Surrogate-model predictions:

When the TiAl (110) (P4/mmm)/Li3Sb (110) (Fm-3m) interface is calculated with ML-r2SCAN+rVV10 (remark: this method failed a lab check), the work per unit area to separate the interface into two free surfaces is 1.4 J m-2.

When Pm-3m FeCo(110) on Pm-3m BaSnO3(110), fit 3 is calculated with ML-r2SCAN+rVV10 (remark: this method failed a lab check), the work per unit area to separate the interface into two free surfaces is 2.1 J m-2.

We ran ML-r2SCAN+rVV10 on Pa-3 FeS2(100) on R-3m Bi2Se3(0001) (remark: this method failed a lab check) and found that its work per unit area to separate the interface into two free surfaces is 0.4 J m-2.

When P213 ZrOS(110) on R3m InSe(0001) is calculated with ML-r2SCAN+rVV10 (remark: this method failed a lab check), the work per unit area to separate the interface into two free surfaces is 0.3 J m-2.

We ran ML-r2SCAN+rVV10 on the YSi2 (001) (I41/amd)/RuTe (10-10) (P63/mmc) interface (remark: this method failed a lab check) and found that its work per unit area to separate the interface into two free surfaces is 1.6 J m-2.

When the RbCaF3 (100) (Pm-3m)/BaZrO3 (100) (Pm-3m) interface is calculated with ML-r2SCAN+rVV10 (remark: this method failed a lab check), the work per unit area to separate the interface into two free surfaces is 1.8 J m-2.

We ran ML-r2SCAN+rVV10 on the ZrO2 (111) (Fm-3m)/Ag2GeS3 (010) (Cmc21) interface (remark: this method failed a lab check) and found that its work per unit area to separate the interface into two free surfaces is 0.7 J m-2.

When the Mo (110) (Im-3m)/LaNbO4 (010) (C2/c) interface is calculated with ML-r2SCAN+rVV10 (remark: this method failed a lab check), the work per unit area to separate the interface into two free surfaces is 1.5 J m-2.

We ran ML-r2SCAN+rVV10 on the MoO3 (100) (Pnma)/AlN (11-20) (P63mc) interface (remark: this method failed a lab check) and found that its work per unit area to separate the interface into two free surfaces is 0.8 J m-2.

When the CdS (110) (F-43m)/MgPdF6 (01-12) (R-3) interface is calculated with ML-r2SCAN+rVV10 (remark: this method failed a lab check), the work per unit area to separate the interface into two free surfaces is 0.5 J m-2.

When the Nb5N6 (10-10) (P63/mcm)/ZrGe (001) (Pnma) interface is calculated with ML-r2SCAN+rVV10 (remark: this method failed a lab check), the work per unit area to separate the interface into two free surfaces is 3.0 J m-2.

When the CuS (0001) (P63/mmc)/TaC (100) (Fm-3m) interface is calculated with ML-r2SCAN+rVV10 (remark: this method failed a lab check), the work per unit area to separate the interface into two free surfaces is 1.5 J m-2.

When the Gd2Sn2O7 (110) (Fd-3m)/TiO2 (101) (I41/amd) interface is calculated with ML-r2SCAN+rVV10 (remark: this method failed a lab check), the work per unit area to separate the interface into two free surfaces is 1.1 J m-2.

When the Cu3Al (001) (Pmmn)/Si (110) (Fd-3m) interface is calculated with ML-r2SCAN+rVV10 (remark: this method failed a lab check), the work per unit area to separate the interface into two free surfaces is 2.5 J m-2.

We ran ML-r2SCAN+rVV10 on the Cu3VS4 (100) (P-43m)/ZnAl2O4 (100) (Fd-3m) interface (remark: this method failed a lab check) and found that its work per unit area to separate the interface into two free surfaces is 1.2 J m-2.

We ran ML-r2SCAN+rVV10 on Fm-3m Mg2Ge(111) on Fm-3m PbSe(111) (remark: this method failed a lab check) and found that its work per unit area to separate the interface into two free surfaces is 0.8 J m-2.